Surrogate-model predictions

rutile germanium dioxide [P4$_{2}$/mnm], F-Sn pair (FO–SnGe) / ML-estimated hybrid DFT (HSE06) / pairing energy (Fermi energy at the conduction band edge, positive = bound) -0.04 eV
β-gallium oxide [C2/m], B$_{\mathrm{i}}$ migration, q = +1 / ML-estimated DFT (r2SCAN) / migration barrier 1.22 eV
c-silicon, Se-Cu pair (Se$_{\mathrm{Si}}$–Cu$_{\mathrm{i}}$) / ML-estimated hybrid DFT (HSE06) / pairing energy (neutral pair from neutral constituents, positive = bound) 0.78 eV
monoclinic zirconia [P2$_{1}$/c], O-site C paired with an interstitial vanadium atom / ML-predicted hybrid DFT (HSE06) / pairing energy (Fermi energy at mid-gap, positive = bound) 0.89 eV
4H-silicon carbide [P6$_{3}$mc], Bi–vacancy pair moving on the C sublattice, q = 0 / ML-hybrid DFT (HSE06) / migration barrier 5.38 eV
zircon-type hafnium silicate [I4$_{1}$/amd], N–vacancy pair moving on the O sublattice, q = 0 / ML-hybrid DFT (HSE06) / migration barrier 3.25 eV
HfO2 [Pca21], Lu on Hf's site next to W on Hf's site / ML-hybrid DFT (HSE06) (remark: shallow levels aren't counted) / trap level E$_{t}$ − E$_{v}$ (-1/-2) 4.98 eV
C [Fd-3m], P on C's site next to interstitial Na / ML-hybrid DFT (HSE06) / pairing energy (P$_{\mathrm{C}}^{0}$ + Na$_{\mathrm{i}}^{+1}$ → (P$_{\mathrm{C}}$-Na$_{\mathrm{i}}$)$^{+1}$, positive = bound) 0.2 eV
α-quartz silica [P3$_{2}$21], Se$_{\mathrm{i}}$ migration, q = 0 / ML-predicted DFT (r2SCAN) / migration barrier 0.74 eV
CaF2 [Fm-3m], Ge migration by the interstitial mechanism, fluorite-type, charge +4 / surrogate DFT (r2SCAN) / migration barrier 2.42 eV
tetragonal rutile tin dioxide, Ca-In pair (CaSn–InSn) / ML-predicted hybrid DFT (HSE06) / pairing energy (Ca$_{\mathrm{Sn}}^{+1}$ + In$_{\mathrm{Sn}}^{0}$ → (Ca$_{\mathrm{Sn}}$-In$_{\mathrm{Sn}}$)$^{+1}$, positive = bound) 1.03 eV
2H-MoS2 [P63/mmc], Al on Mo's site next to Y on Mo's site / ML-predicted hybrid DFT (HSE06) (remark: shallow levels aren't counted) / trap level E$_{t}$ − E$_{v}$ (-1/-2) 0.33 eV
h-BN [P63/mmc], Cl on N's site next to interstitial C / estimated hybrid DFT (HSE06) / pairing energy (Cl$_{\mathrm{N}}^{+1}$ + C$_{\mathrm{i}}^{0}$ → (Cl$_{\mathrm{N}}$-C$_{\mathrm{i}}$)$^{+1}$, positive = bound) 3.5 eV
wurtzite gallium nitride, Li-Fe pair (Li$_{\mathrm{Ga}}$–Fe$_{\mathrm{i}}$) / ML-hybrid DFT (HSE06) (remark: shallow levels aren't counted) / trap level E$_{t}$ − E$_{v}$ (+2/+1) 0.4 eV
rhombohedral LaAlO3 [R-3c], Re on La's site next to Zn on Al's site / ML-estimated hybrid DFT (HSE06) (remark: shallow levels aren't counted) / trap level E$_{t}$ − E$_{v}$ (+3/+2) 1.4 eV
disilicon dinitride oxide [Cmc2$_{1}$], O-on-N antisite paired with an interstitial vanadium atom / ML-hybrid DFT (HSE06) (remark: shallow levels aren't counted) / trap level E$_{t}$ − E$_{v}$ (+1/0) 3.37 eV